Estimates, from a fitted model

For each compound: ML-estimated room-temperature thermal conductivity [W/(m K)]; ML-estimated atomic volume [Å³ per atom]
HoAl6S6 4.9, 20.6
Cd0.74Sr0.26F2 1.6, 13.76
LiY0.13In0.87F4 2.4, 11.83
Li11GeP3O15 2.9, 9.81
NiAs3 (Im-3, #204) 16, 17.60
BeSb 15, 19.03
Ba4YLa3O10 1.0, 18.79
Ga1.92Yb0.08O3 8, 10.53
Sm1.5Y0.5O3 4.1, 15.65
Sn0.9Ti0.1Se0.87O0.1I0.03 0.55, 27.0
Sr0.19Ca0.81F2 4.3, 13.96
Cu3NbS2.48Se1.52 2.8, 21.0
CuCr1.52Sn0.48S4 1.5, 17.84
I2N3Cl17 0.9, 26.8
Hg0.87Cd0.13Te 0.9, 33.6
Cs4CdI2Br4 0.34, 42.9
In2TeSe6 1.0, 26.7
H0.9Rb0.1PbIO 0.76, 22.3
Cu3NbS3.87Se0.13 3.7, 20.4
Pr0.005Sr1.995Ta2O7 1.7, 13.82
Sm3LaS6 1.4, 23.7
ErPd4B3O10 5.7, 11.26
Mn0.5Zn0.5Bi 10, 25.6
CsLuZnSe3 1.0, 29.2
CaTiS3 (calcium titanium sulfide) 1.0, 20.1
Bi4Pb3O12 1.5, 14.85
Cu3NbO3.45Se0.55 1.2, 13.68
ZnSnP0.33As1.67 2.5, 24.6
MgCuSe2 6.5, 21.9
Cd0.78Mg0.22O 5.8, 12.24
Dy3Zn5Ag2P7 2.3, 19.34
Zr0.84Eu0.28Ir0.98Sb0.9 4.0, 20.7